A fitted model's guesses for materials that may not exist.

| Formula | Functional | Remark | Formation energy [eV/atom] |
|---|---|---|---|
| glassy Ga₆Ge₈Sb₇Te₇₉ (at.%) | ML-r2SCAN+rVV10 | a learned potential made the glass | 0.0 |
| glassy HfO₂–SiO₂–Ta₂O₅ (75.8 mol% HfO₂, 18.9 mol% SiO₂, 5.3 mol% Ta₂O₅) | ML-r2SCAN+rVV10 | a learned potential made the glass | -3.5 |
| amorphous Al45Mo29Zr26 oxide | ML-r2SCAN+rVV10 | a learned potential made the glass | -3.0 |
| amorphous Ta62Si17Zr21 | ML-r²SCAN | a learned potential made the glass | -0.1 |
| melt-quenched amorphous W₅₀Ni₂₂B₂₈ (at.%) | ML-r²SCAN | a learned potential made the glass | 0.1 |
| glassy HfO₂–B₂O₃–Sc₂O₃–Y₂O₃ (88.9 mol% HfO₂, 5 mol% B₂O₃, 4.4 mol% Sc₂O₃, 1.7 mol% Y₂O₃) | ML-r2SCAN+rVV10 | a learned potential made the glass | -3.7 |
| glassy ZnO–In₂O₃–SnO₂–Ga₂O₃ (43.3 mol% ZnO, 15.3 mol% In₂O₃, 29.3 mol% SnO₂, 12.1 mol% Ga₂O₃) | ML-r2SCAN+rVV10 | a learned potential made the glass | -1.8 |
| glassy Al₂O₃–Ga₂O₃–SnO₂ (67 mol% Al₂O₃, 16.5 mol% Ga₂O₃, 16.5 mol% SnO₂) | ML-r2SCAN+rVV10 | a learned potential made the glass | -2.8 |
| amorphous Nb71Co29 oxide | ML-r2SCAN+rVV10 | a learned potential made the glass | -2.6 |
| glassy MgO-ZnO (molar ratio 77:23) | ML-r2SCAN+rVV10 | a learned potential made the glass | -2.5 |
| amorphous Ni57P33B10 | ML-r²SCAN | a learned potential made the glass | -0.3 |
| glassy Ni₆₄Ge₇Te₂₉ (at.%) | ML-r²SCAN | a learned potential made the glass | -0.1 |
| glassy Y₂O₃–Nb₂O₅ (87 mol% Y₂O₃, 13 mol% Nb₂O₅) | ML-r2SCAN+rVV10 | a learned potential made the glass | -3.7 |
| amorphous Ag54Se25Te21 | ML-r2SCAN+rVV10 | a learned potential made the glass | 0.0 |
| amorphous In70Zn30 oxide | ML-r2SCAN+rVV10 | a learned potential made the glass | -1.7 |
| glassy TiO₂–PbO (84 mol% TiO₂, 16 mol% PbO) | ML-r2SCAN+rVV10 | a learned potential made the glass | -3.1 |
| glassy Si₉As₃Se₈₈ (at.%) | ML-r2SCAN+rVV10 | a learned potential made the glass | 0.0 |
| glassy C₂₁Si₇₉ (ρ = 2.515 g/cm³) | ML-r2SCAN+rVV10 | a learned potential made the glass | 0.3 |
| amorphous Ti49Al24Ta15Si12 oxide | ML-r2SCAN+rVV10 | a learned potential made the glass | -3.2 |
| glassy Ge₃₁Te₃₈Se₃₁ (at.%) | ML-r2SCAN+rVV10 | a learned potential made the glass | -0.1 |
| glassy Al₀.₅₅Ba₀.₄₅O₀.₉₃N₀.₂₃ | ML-r2SCAN+rVV10 | a learned potential made the glass | -2.8 |
| glassy TiO₂–Al₂O₃ (94.2 mol% TiO₂, 5.8 mol% Al₂O₃) | ML-r2SCAN+rVV10 | a learned potential made the glass | -3.3 |
| glassy Al₀.₇Y₀.₂₁Sr₀.₀₉O₁.₀₈N₀.₂₅ | ML-r2SCAN+rVV10 | a learned potential made the glass | -3.0 |
| amorphous Hf45La21Ti18Al16 oxide | ML-r2SCAN+rVV10 | a learned potential made the glass | -3.6 |